Machine-learning estimates, not calculations

[ML-predicted r²SCAN+rVV10] VRh3(100)/magnesium aluminate (100) (remark: this method failed a lab check: work of separation): ideal work of separation (W_sep) = 2.31 J/m^2
[ML-predicted r²SCAN+rVV10] I41/amd ScVO4(101) on Fm-3m CaF2(111): ideal work of separation (W_sep) = 0.86 J/m^2
[ML-predicted r²SCAN+rVV10] NdCd(100)/Cu2CdSiS4(010) (remark: this method failed a lab check: work of separation): ideal work of separation (W_sep) = 2.32 J/m^2
[ML-predicted r²SCAN+rVV10] niobium(110)/uranium trioxide (100) (remark: this method failed a lab check: work of separation): ideal work of separation (W_sep) = 2.91 J/m^2
[ML-predicted r²SCAN+rVV10] tantalum triselenide (001)/Cu2SiS3(010) (remark: this method failed a lab check: work of separation): ideal work of separation (W_sep) = 0.51 J/m^2
[ML-predicted r²SCAN+rVV10] Ag3Sn(001)/BaMg2Sb2(10-11) (remark: this method failed a lab check: work of separation): ideal work of separation (W_sep) = 0.8 J/m^2
[ML-predicted r²SCAN+rVV10] iron platinum (100)/molybdenum(110): ideal work of separation (W_sep) = 4.77 J/m^2
[ML-predicted r²SCAN+rVV10] HfRu(110)/titanium(10-11): ideal work of separation (W_sep) = 4.54 J/m^2
[ML-predicted r²SCAN+rVV10] osmium(0001)/anti-rutile-type dititanium nitride (110) (remark: this method has passed no lab check, and failed one on pairs that react): separation work = 4.16 J/m^2
[ML-predicted r²SCAN+rVV10] nickel(001)/δ-MoN-type molybdenum mononitride (0001) (remark: this method has passed no lab check, and failed one on pairs that react): separation work = 3.9 J/m^2
[ML-predicted r²SCAN+rVV10] dirhodium phosphide (100)/Si3Ge(110) [diamond structure (100)] (remark: this method failed a lab check: work of separation): ideal work of separation (W_sep) = 4.31 J/m^2
[ML-predicted r²SCAN+rVV10] Ir2Si(001)/strontium fluoride (111) (remark: this method failed a lab check: work of separation): ideal work of separation (W_sep) = 0.48 J/m^2
[ML-predicted r²SCAN+rVV10] manganese dioxide (100)/strontium sulfide (100): ideal work of separation (W_sep) = 0.97 J/m^2
[ML-predicted r²SCAN+rVV10] thorium mononitride (110)/V8N(100): ideal work of separation (W_sep) = 3.23 J/m^2
[ML-predicted r²SCAN+rVV10] MgPd(110)/Cu3Sn(001): ideal work of separation (W_sep) = 2.19 J/m^2
[ML-predicted r²SCAN+rVV10] Fm-3m Ir(111) on P-6m2 LiPd(10-10): ideal work of separation (W_sep) = 3.77 J/m^2
[ML-predicted r²SCAN+rVV10] I41/amd HfSiO4(110) on C2/c GdNbO4(010): ideal work of separation (W_sep) = 1.03 J/m^2
[ML-predicted r²SCAN+rVV10] niobium(110)/FeB-type zirconium monosilicide (210) (remark: this method has passed no lab check, and failed one on pairs that react): separation work = 3.58 J/m^2
[ML-predicted r²SCAN+rVV10] Cu2HgGeS4(103)/Ba2PCl(0001): ideal work of separation (W_sep) = 0.65 J/m^2
[ML-predicted r²SCAN+rVV10] Ti2AlC(0001)/barium carbonate (001) (remark: this method failed a lab check: work of separation): ideal work of separation (W_sep) = 1.04 J/m^2
[ML-predicted r²SCAN+rVV10] sodium(110)/β-YF3-type yttrium fluoride (001) (remark: this method failed a lab check: a work of adhesion's change between two substrates): separation work = 0.66 J/m^2
[ML-predicted r²SCAN+rVV10] copper(100)/InGaSb2(100) [zincblende (110)] (remark: this method failed a lab check: work of separation): ideal work of separation (W_sep) = 1.73 J/m^2
[ML-predicted r²SCAN+rVV10] LaCuO3(11-20)/rubidium calcium fluoride (110) (remark: this method failed a lab check: work of separation): ideal work of separation (W_sep) = 0.91 J/m^2
[ML-predicted r²SCAN+rVV10] lanthanum oxytelluride (101)/gadolinium vanadate (100): ideal work of separation (W_sep) = 0.8 J/m^2